Estimates for ideal, clean interfaces

| compound | method | remark | work of separation [J/m^2] |
|---|---|---|---|
| D03 triiron aluminide (100) deposited on fcc gold(100) | ML-r2SCAN+rVV10 | - | 3.88 |
| cubic Pd₃Sn(111) deposited on matlockite-type lead fluorobromide (001) | ML-r2SCAN+rVV10 | this method failed a lab check: work of separation | 0.47 |
| rhombohedral nickel carbide (011̄2) deposited on β′-TaRu(101) | ML-r2SCAN+rVV10 | - | 4.69 |
| R32 Ni3Se2(10-11) on P4/nmm TaMoN(001) | ML-r2SCAN+rVV10 | - | 1.45 |
| cubic zinc diselenide (110) deposited on tetragonal bismuth oxytelluride (103) | ML-r2SCAN+rVV10 | - | 0.53 |
| Im-3m Nb(111) on P63/mcm Sc5Ge3(0001) | ML-r2SCAN+rVV10 | - | 3.69 |
| tetragonal zirconium monosulfide (001) deposited on monoclinic aluminum niobate (001) | ML-r2SCAN+rVV10 | this method failed a lab check: work of separation | 0.47 |
| R-3 CaPtF6(01-12) on R-3m MgCN2(01-12) | ML-r2SCAN+rVV10 | - | 0.57 |
| F-43m CdTe(110) on Pnma GdScO3(100) | ML-r2SCAN+rVV10 | - | 0.47 |
| Pnma BaI2(001) on I-42d CuGaSe2(101) | ML-r2SCAN+rVV10 | - | 0.29 |
| trigonal V₆C₅(0001) deposited on cubic BaMoO₃(111) | ML-r2SCAN+rVV10 | - | 3.63 |
| tetragonal CoPt(101) deposited on cubic TmMg(110) | ML-r2SCAN+rVV10 | - | 3.92 |